Surrogate-model predictions

{"formula": "MgAl2Se4 (0001) covered by bcc W (111)", "xc": "surrogate r2SCAN+rVV10", "remark": "this method failed a lab check: work of separation", "interface separation energy [J/m^2]": 0.9}
{"formula": "ThNi2 (0001) covered by Ca (110)", "xc": "surrogate r2SCAN+rVV10", "interface separation energy [J/m^2]": 2.82}
{"formula": "P3121 BaZnO2(01-12) on P42/ncm AuBr(001)", "xc": "surrogate r2SCAN+rVV10", "interface separation energy [J/m^2]": 0.37}
{"formula": "YGe (001) covered by NiGe (011)", "xc": "surrogate r2SCAN+rVV10", "interface separation energy [J/m^2]": 2.19}
{"formula": "R-3m RbSmS2(10-11) on P-3m1 CaMg2As2(10-11)", "xc": "surrogate r2SCAN+rVV10", "interface separation energy [J/m^2]": 0.69}
{"formula": "CaPtO3 (001) covered by TaAs (101)", "xc": "surrogate r2SCAN+rVV10", "remark": "this method failed a lab check: work of separation", "interface separation energy [J/m^2]": 1.6}
{"formula": "Hf (0001) covered by HfN (100)", "xc": "surrogate r2SCAN+rVV10", "interface separation energy [J/m^2]": 2.97}
{"formula": "Fm-3m Co2FeAl(100) on P21/m HfTe3(001)", "xc": "surrogate r2SCAN+rVV10", "interface separation energy [J/m^2]": 2.14}
{"formula": "Ru (0001) covered by Al (100)", "xc": "surrogate r2SCAN+rVV10", "interface separation energy [J/m^2]": 4.55}
{"formula": "I4/mcm W2B(101) on Pnnm CrB4(100)", "xc": "surrogate r2SCAN+rVV10", "interface separation energy [J/m^2]": 5.31}
{"formula": "LiZnP (110) covered by SrRuO3 (010)", "xc": "surrogate r2SCAN+rVV10", "remark": "this method failed a lab check: work of separation", "interface separation energy [J/m^2]": 1.71}
{"formula": "LaTaO4 (100) covered by BiFeO3 (11-20)", "xc": "surrogate r2SCAN+rVV10", "interface separation energy [J/m^2]": 1.58}
{"formula": "Fm-3m Rh(100) on I4/mmm NbGa3(112)", "xc": "surrogate r2SCAN+rVV10", "interface separation energy [J/m^2]": 4.84}
{"formula": "SmRh (110) covered by LaCd (110)", "xc": "surrogate r2SCAN+rVV10", "interface separation energy [J/m^2]": 2.13}
{"formula": "ZnGeN2 (010) covered by BaI2 (100)", "xc": "surrogate r2SCAN+rVV10", "interface separation energy [J/m^2]": 0.48}
{"formula": "P-3m1 TiS2(0001) on P42/mnm GeO2(110)", "xc": "surrogate r2SCAN+rVV10", "interface separation energy [J/m^2]": 0.27}
{"formula": "Si3Ge (112) [diamond structure (110)] covered by MgSc2S4 (110)", "xc": "surrogate r2SCAN+rVV10", "interface separation energy [J/m^2]": 1.27}
{"formula": "RbAlF4 (100) covered by Mo2GaC (0001)", "xc": "surrogate r2SCAN+rVV10", "remark": "this method failed a lab check: work of separation", "interface separation energy [J/m^2]": 0.69}
{"formula": "Nb5Si3 (100) covered by Ag (111)", "xc": "surrogate r2SCAN+rVV10", "interface separation energy [J/m^2]": 2.57}
{"formula": "1T'-MoTe2 (001) covered by W2C (111)", "xc": "surrogate r2SCAN+rVV10", "interface separation energy [J/m^2]": 1.72}
{"formula": "Sr4As2O (101) covered by K (110)", "xc": "surrogate r2SCAN+rVV10", "remark": "this method failed a lab check: work of separation", "interface separation energy [J/m^2]": 0.42}
{"formula": "Ba3As14 (010) covered by AgAlSe2 (110)", "xc": "surrogate r2SCAN+rVV10", "interface separation energy [J/m^2]": 0.58}
{"formula": "LiAlSi (110) covered by HfH2 (112)", "xc": "surrogate r2SCAN+rVV10", "remark": "this method failed a lab check: work of separation", "interface separation energy [J/m^2]": 1.65}
{"formula": "AlP (110) covered by Nb2B3 (010)", "xc": "surrogate r2SCAN+rVV10", "remark": "this method failed a lab check: work of separation", "interface separation energy [J/m^2]": 2.68}
{"formula": "Pm-3m TbHg(100) on P63/mmc LaSeF(10-10)", "xc": "surrogate r2SCAN+rVV10", "remark": "this method failed a lab check: work of separation", "interface separation energy [J/m^2]": 1.59}
{"formula": "FePt (100) covered by ZrGe (110)", "xc": "surrogate r2SCAN+rVV10", "interface separation energy [J/m^2]": 3.3}
{"formula": "ZnCN2 (100) covered by ThIr5 (10-10)", "xc": "surrogate r2SCAN+rVV10", "remark": "this method failed a lab check: work of separation", "interface separation energy [J/m^2]": 1.78}
{"formula": "Im-3m Mo(110) on P-3m1 MgAl2C2(10-11)", "xc": "surrogate r2SCAN+rVV10", "remark": "this method failed a lab check: work of separation", "interface separation energy [J/m^2]": 2.25}
{"formula": "CrB (111) covered by Mg (10-10)", "xc": "surrogate r2SCAN+rVV10", "interface separation energy [J/m^2]": 2.48}
{"formula": "AlN (11-20) covered by Ir3Si (101)", "xc": "surrogate r2SCAN+rVV10", "remark": "this method failed a lab check: work of separation", "interface separation energy [J/m^2]": 2.93}
{"formula": "P6222 TaGe2(0001) on I-42d MgGeAs2(001)", "xc": "surrogate r2SCAN+rVV10", "remark": "this method failed a lab check: work of separation", "interface separation energy [J/m^2]": 1.69}
{"formula": "hexagonal CdSe (0001)A covered by TiSi2 (010) (Fddd)", "xc": "surrogate r2SCAN+rVV10", "remark": "this method failed a lab check: work of separation", "interface separation energy [J/m^2]": 1.09}